Surrogate-model predictions (not calculations)

[ML-r2SCAN] YCoCuIn (space group F-43m, #216): modulus of elasticity in shear = 47.5 GPa
[ML-r2SCAN] La2PtAs (space group Cmcm, #63): modulus of elasticity in shear = 30.2 GPa
[ML-r2SCAN] CaMg3Rh2 (space group P6/mmm): modulus of elasticity in shear = 33.2 GPa
[ML-r2SCAN] KBa2CrTa2O9 (space group P-3m1, #164): modulus of elasticity in shear = 117 GPa
[ML-r2SCAN] Zr2RhCl8 (space group P4/mmm, #123): modulus of elasticity in shear = 12.8 GPa
[ML-r2SCAN] MoMnPt6 (space group P4/mmm, #123): modulus of elasticity in shear = 101 GPa
[ML-r²SCAN+rVV10] ZrNb2 (space group Fd-3m, #227): modulus of elasticity in shear = 19.8 GPa
[ML-r2SCAN] Ta2Ni4SnCr (space group I4_1/amd, #141): modulus of elasticity in shear = 70 GPa
[ML-r²SCAN+rVV10] GaSiS3 (space group C2/m, #12): modulus of elasticity in shear = 18.3 GPa
[ML-r2SCAN] MoBr2Cl2 (space group P41): modulus of elasticity in shear = 6.1 GPa
[ML-r²SCAN+rVV10] AgHg2AuSe4 (space group Pmn2_1, #31): modulus of elasticity in shear = 9.4 GPa
[ML-r²SCAN+U] Co2SiGeC2O8 (space group Cc, #9): modulus of elasticity in shear = 17.5 GPa
[ML-r²SCAN+U] Ni2FeRhO6 (space group R3, #146): modulus of elasticity in shear = 85 GPa
[ML-r2SCAN] CaZrTiNbGaCo (space group Pnma, #62): modulus of elasticity in shear = 44.4 GPa
[ML-r²SCAN+rVV10] Re3Te3Se2S (space group P-1, #2): modulus of elasticity in shear = 31.3 GPa
[ML-r2SCAN] SrLa2Au6 (space group P6/mmm, #191): modulus of elasticity in shear = 15.7 GPa
[ML-r2SCAN] LaHfNb4 (space group Pmma, #51): modulus of elasticity in shear = 28.2 GPa
[ML-r²SCAN+rVV10] C14H8N2O6U (space group P-1, #2): modulus of elasticity in shear = 8.5 GPa
[ML-r2SCAN] Ca2HfO4 (space group P42/mbc): modulus of elasticity in shear = 52 GPa
[ML-r2SCAN] Ca2SnAs2 (space group Cmc2_1, #36): modulus of elasticity in shear = 23.7 GPa
[ML-r2SCAN] Zr3C2N (space group P-3m1, #164): modulus of elasticity in shear = 180 GPa
[ML-r2SCAN] Ba4SiTe2 (space group I-42d, #122): modulus of elasticity in shear = 15.7 GPa
[ML-r²SCAN+rVV10] Be2Si2AsP3 (space group C2, #5): modulus of elasticity in shear = 74 GPa
[ML-r2SCAN] Ba2Pd6ZnSn (space group I4/mmm): modulus of elasticity in shear = 22.2 GPa